A fitted model's guesses (not first-principles results):

GaN(0001) contacted by LuSi was studied in ML-r²SCAN with HSE06 band edges (remark: this method failed a lab check), where its barrier height Φ$_{Bn}$ equals 0.62 eV.

the In$_{0.5625}$Al$_{0.4375}$As$_{0.125}$P$_{0.875}$/GaAs$_{0.1875}$P$_{0.4375}$Sb$_{0.375}$ heterojunction, coherently strained to (001)-oriented In$_{0.4375}$Ga$_{0.5625}$As was studied in ML-HSE06+SOC (remark: this method failed a lab check), where its conduction band offset (second layer relative to the first layer) equals -0.11 eV.

a NiSi$_2$(110) contact to ML WSe$_2$ was studied in ML-r²SCAN+rVV10 with HSE06 band edges (remark: this method failed a lab check), where its barrier height Φ$_{Bn}$ equals 1.22 eV.

an Al$_3$Mg/ZrO$_2$ stack was studied in ML-r²SCAN (remark: a learned potential made the glass), where its work per unit area to separate the interface without relaxation equals 2.03 J/m^2.

Within ML-HSE, a Bi atom occupying a Te lattice site in Zr(TeO$_3$)$_2$ (P2$_1$/c) (remark: further charges may be stable) is found to have a (1+/0) defect level above the top of the valence band of 1.26 eV.

LiMoO2(AsO4) (Pna21) was studied in ML-r²SCAN, where its hole mass equals 5.4 mₑ.

a Nb$_5$B$_6$(010) contact to B$_4$C(010) was studied in ML-r²SCAN+rVV10 with HSE06 band edges (remark: this method failed a lab check), where its barrier height Φ$_{Bn}$ equals 2.39 eV.

Within ML-HSE, amorphous Si63Ti21Mg16 oxide (remark: a learned potential made the glass) is found to have a predicted band gap (tail states included) of 4.46 eV.

amorphous Hf41Ti35Bi13Si11 oxide was studied in ML-r²SCAN (remark: a learned potential made the glass), where its ε(0) equals 20.2.

The O_F defect in hexagonal Ag₂ThF₆ (silver thorium fluoride) (P6̄2m, No. 189) was studied in an ML model of the study of a defect (r²SCAN+rVV10, against HSE06's band edges, with one trapped carrier's self-interaction removed) (remark: further charges may be stable), where its formation energy of the defect with the Fermi level at mid-gap, under growth conditions that favour it equals 1.27 eV.

Within ML-r²SCAN+rVV10 with HSE06 band edges, an Ag(100) contact to GaP(110) (remark: this method failed a lab check) is found to have a barrier height Φ$_{Bn}$ of 1.36 eV.

Sn$_9$Ge$_2$PdO$_{24}$ (C2/m) was studied in ML-r²SCAN, quasi-harmonic to first order, where its mean linear thermal expansion coefficient at 300 K from r2SCAN equals 4.2 ppm/°C.

Within ML-r²SCAN, Li$_2$Y$_2$PdPt$_3$O$_8$ (Pmm2) is found to have a G-modulus of 54 GPa.

Sc2CoIn (P4/mmm) was studied in ML-r²SCAN, where its predicted bandgap energy equals 0.00 eV.

Within ML-r²SCAN, the (21-31) surface of BaYO(BO3) (P-62m) is found to have an ionisation energy of 4.76 eV.

A (13$\bar{1}$)-oriented surface of ruthenium tetraphosphide (C2/c) (from the bulk band edges) was studied in ML-HSE, where its ionisation energy equals 5.60 eV.

Cr$_{16}$Sn$_{15}$O$_{17}$ (R3) was studied in ML-HSE, where its predicted bandgap energy equals 0.00 eV.

amorphous Si63Ta27Ti10 oxynitride with 22% N was studied in an ML model of a learned potential, where its mass density equals 3.96 g/cc.

Rb$_2$HfBr$_2$Cl$_4$ (R3) was studied in ML-r²SCAN+rVV10, where its effective mass of electrons equals 3.0 mₑ.

Within ML-r²SCAN, Y$_2$Cu$_4$SnGe$_3$ (P$\bar{4}$m2) is found to have a G-modulus of 44.2 GPa.

RbMnCl3·6H2O (C2/c) was studied in ML-r²SCAN, where its hole mass equals 22.6 mₑ.

Within ML-r²SCAN+rVV10, indium zinc calcium gallium oxide glass (In$_{0.54}$Zn$_{0.26}$Ca$_{0.14}$Ga$_{0.06}$O$_{1.3}$) (remark: a learned potential made the glass) is found to have a mass density of 5.99 g/cc.

Within ML-r²SCAN+rVV10, amorphous Si27Zn16As6Se51 (remark: a learned potential made the glass) is found to have a formation energy E$_f$ of -0.37 eV per atom.

Within ML-r²SCAN and HSE06, FrPdGaF$_6$ (Pnma) is found to have a static ε$_r$ of 7.0.

Within ML-HSE, an O atom occupying a S lattice site in AgNiAsS$_3$ (P2$_1$2$_1$2$_1$) (remark: further charges may be stable) is found to have a (0/1−) defect level above the top of the valence band of 1.63 eV.

Within ML-r²SCAN+rVV10, Si-Ba-B-Ti-O glass (cation ratio Si:Ba:B:Ti = 84:7:5:4) (remark: a learned potential made the glass) is found to have a formation energy E$_f$ of -3.00 eV per atom.

a Fe$_3$Sr/HfO$_2$ stack was studied in ML-r²SCAN (remark: a learned potential made the glass; this method failed a lab check), where its EWF equals 3.29 eV.

Ca3EuY2Co4 (Pmmn) was studied in ML-r²SCAN+rVV10, where its bulk modulus B equals 36.4 GPa.

Within ML-r²SCAN, a largely disordered AlLu/HfO$_2$ stack, interfacial oxygen 2 nm⁻² (remark: a learned potential made the glass) is found to have a work per unit area to separate the interface without relaxation of 3.85 J/m^2.

Within ML-r²SCAN+rVV10 with HSE06 band edges, Ccce AuSn4(001) on R-3 NaBiO3(0001) (remark: this method failed a lab check) is found to have a barrier height Φ$_{Bn}$ of -0.66 eV.

Within an ML model of a learned potential, Se-Si-Ga glass (32 at.% Si and 19 at.% Ga, balance Se) is found to have a mass density of 3.83 g/cc.

In$_3$AlSb$_4$ (P$\bar{4}$3m) was studied in ML-r²SCAN and r²SCAN+rVV10, where its static ε$_r$ equals 15.1.